| Formula | Symmetry | Functional | Result |
|---|---|---|---|
| Ag1 Br1 Se1 Sr1 | R3̄m, no. 166 | ML-r2SCAN+rVV10 | hole effective mass mh* 2.1 m_e |
| Cs2 O11 Pt1 U3 | R3̄c, no. 167 | ML-r2SCAN+U | hole effective mass mh* 4 m_e |
| Hg2Cd3SeS4 | Imm2 | ML-r2SCAN+rVV10 | hole effective mass mh* 0.8 m_e |
| Ag3 Au1 S12 Ta2 V4 | P4₃, no. 78 | ML-DFT-r2SCAN | hole effective mass mh* 4 m_e |
| Au1 Co1 Te3 Y1 | Pnma, no. 62 | ML-r2SCAN+rVV10 | hole effective mass mh* 0.9 m_e |
| Ge1 In1 Na1 Se4 | P1, no. 1 | ML-r2SCAN+rVV10 | hole effective mass mh* 1.1 m_e |
| Ag4 F7 In1 | P1, no. 1 | ML-DFT-r2SCAN | hole effective mass mh* 11 m_e |
| Al4 As2 Se3 | Cc, no. 9 | ML-HSE06 with spin-orbit coupling where it matters, averaged at 300 K, over all directions | direction-averaged hole mass from HSE06 0.9 m_e |
| ordered Cd₀.₂₅Zn₀.₇₅Te | I4̄2m, no. 121 | an ML model of a calculation of effective masses (r2SCAN on HSE06's structure, without spin-orbit coupling) | avg. mh* 0.5 m_e |
| Bi1 Sb3 Se2 Sr8 | C2, no. 5 | ML-r2SCAN+rVV10 | hole effective mass mh* 0.7 m_e |
| BaAgCdCl6 | C2 | ML-r2SCAN+U | hole effective mass mh* 9 m_e |
| As2 H28 Ni12 O4 Se4 | P1̄, no. 2 | ML-r2SCAN+rVV10 | hole effective mass mh* 5 m_e |
| Ba1 Cu4 Ge6 Si2 Te13 | C2, no. 5 | ML-r2SCAN+rVV10 | hole effective mass mh* 0.6 m_e |
| Cl5 Na1 | P4/nmm, no. 129 | ML-r2SCAN+rVV10 | hole effective mass mh* 2.5 m_e |
| Cs1 K1 S2 Te1 | Cm, no. 8 | ML-r2SCAN+rVV10 | hole effective mass mh* 1.3 m_e |
| Mg2GeBr6 | P-31m | ML-r2SCAN+rVV10 | hole effective mass mh* 1.4 m_e |
| Ca3 F6 Mg3 Se2 | Pnma, no. 62 | ML-DFT-r2SCAN | hole effective mass mh* 2.2 m_e |
| chalcopyrite BeGeP₂ | - | ML-HSE06 with spin-orbit coupling where it matters, averaged at 300 K, over all directions | direction-averaged hole mass from HSE06 0.4 m_e |
| Ag2 K2 Np1 S4 | C2/m, no. 12 | ML-DFT-r2SCAN | hole effective mass mh* 1.5 m_e |
| C₁₄H₃₄Cs₁₈CoOS₄ | P1, no. 1 | ML-r2SCAN+rVV10 | hole effective mass mh* 20 m_e |
| Hf1 O8 P2 Sr1 | C2/m, no. 12 | ML-DFT-r2SCAN | hole effective mass mh* 4 m_e |
| Sr2InAlTe5 | Cmc21 | ML-r2SCAN+rVV10 | hole effective mass mh* 0.9 m_e |
| H7 N7 O4 Sc4 | P1̄, no. 2 | ML-r2SCAN+rVV10 | hole effective mass mh* 4 m_e |
| Pr1 Rb1 S2 | Fddd, no. 70 | ML-r2SCAN+rVV10 | hole effective mass mh* 1.2 m_e |
| Cu1 P3 Rb2 S9 | P2₁/c, no. 14 | ML-r2SCAN+rVV10 | hole effective mass mh* 6 m_e |
| ordered Cs₀.₅Rb₀.₅Br₁.₅Cl₁.₅ | C2/c, no. 15 | ML-r2SCAN+rVV10 | hole effective mass mh* 3.2 m_e |
| Ca6Mg7ZnSe9S5 | Immm | ML-DFT-r2SCAN | hole effective mass mh* 0.9 m_e |
| Cu2 La4 Mo1 O12 Zn1 | C2/m, no. 12 | ML-DFT-r2SCAN | hole effective mass mh* 2.7 m_e |
| Cu2 O3 Si1 | Pmmn, no. 59 | ML-r2SCAN+U | hole effective mass mh* 3 m_e |
| K1 Se3 Tl1 | Cmc2₁, no. 36 | an ML model of a calculation of effective masses (r2SCAN on HSE06+D3's structure, without spin-orbit coupling) | avg. mh* 0.9 m_e |
| Fe4 Ga2 O15 Pb3 | P4̄n2, no. 118 | ML-DFT-r2SCAN | hole effective mass mh* 2.9 m_e |
| Sc2SiMoO6 | R3 | ML-r2SCAN+U | hole effective mass mh* 7 m_e |